a film of YC<sub>2</sub> on BAs(001) was studied in ML-r²SCAN, where its interface energy per unit area equals -0.12 J/m2.
ZrGa on Ge(001) was studied in ML-r²SCAN, where its interface energy per unit area equals 0.16 J/m2.
Within ML-r²SCAN, a film of RuB<sub>2</sub> on CdSe(000-1) is found to have an interface energy per unit area of 1.55 J/m2.
a film of TaNi<sub>2</sub>Ga on Ga<sub>2</sub>AsSb(001) was studied in ML-r²SCAN, where its interface energy per unit area equals 0.85 J/m2.
a film of Ni<sub>3</sub>Si on Ga<sub>2</sub>AsSb(001) was studied in ML-r²SCAN, where its interface energy per unit area equals 1.11 J/m2.
Within ML-r²SCAN, a film of Sn<sub>4</sub>As<sub>3</sub> on ZnS(001) is found to have an interface energy per unit area of 0.64 J/m2.
a film of VNi<sub>2</sub>Ga on AlSb(110) was studied in ML-r²SCAN, where its interface energy per unit area equals 0.59 J/m2.
a film of Mo<sub>3</sub>Os on diamond(001) was studied in ML-r²SCAN, where its interface energy per unit area equals 4.07 J/m2.
Within ML-r²SCAN, a film of Ti<sub>5</sub>Ge<sub>3</sub> on InAlAs<sub>2</sub>(110) is found to have an interface energy per unit area of 0.71 J/m2.
Within ML-r²SCAN, a film of Ti<sub>2</sub>AlC on SiGe(001) is found to have an interface energy per unit area of 0.02 J/m2.
Within ML-r²SCAN, a film of Au<sub>5</sub>Sn on ZnO(0001) is found to have an interface energy per unit area of 0.51 J/m2.
Within ML-r²SCAN, a film of Ti<sub>5</sub>Ge<sub>3</sub> on Ge(110) is found to have an interface energy per unit area of 0.85 J/m2.
a film of ScNi<sub>2</sub>Ga on Si(111), with segregated Te was studied in ML-r²SCAN, where its interface energy per unit area equals 0.00 J/m2.
a film of ZrB<sub>2</sub> on diamond(001) was studied in ML-r²SCAN, where its interface energy per unit area equals 4.56 J/m2.
a film of Er on ZnTe(001) was studied in ML-r²SCAN, where its interface energy per unit area equals -1.86 J/m2.
Within ML-r²SCAN, a film of VPt on β-Ga<sub>2</sub>O<sub>3</sub>(100) is found to have an interface energy per unit area of 0.47 J/m2.
Within ML-r²SCAN, a film of CaSi<sub>2</sub> on SiGe(001) is found to have an interface energy per unit area of 0.39 J/m2.
a film of LaB<sub>6</sub> on Ga<sub>2</sub>AsP(001) was studied in ML-r²SCAN, where its interface energy per unit area equals 1.06 J/m2.
a film of RuB<sub>2</sub> on c-BN(110) was studied in ML-r²SCAN, where its interface energy per unit area equals 4.06 J/m2.
Within ML-r²SCAN, a film of Sc<sub>3</sub>CoC<sub>4</sub> on InP(001) is found to have an interface energy per unit area of -0.43 J/m2.
a film of Nb<sub>3</sub>In on ZnSe(001) was studied in ML-r²SCAN, where its interface energy per unit area equals 0.46 J/m2.
a film of TiN on 6H-SiC(0001) was studied in ML-r²SCAN, where its interface energy per unit area equals 1.07 J/m2.
a film of Zr<sub>3</sub>Ir on AlGaN<sub>2</sub>(000-1) was studied in ML-r²SCAN, where its interface energy per unit area equals -1.04 J/m2.
Within ML-r²SCAN, a film of YGa<sub>2</sub> on 6H-SiC(0001) is found to have an interface energy per unit area of 1.73 J/m2.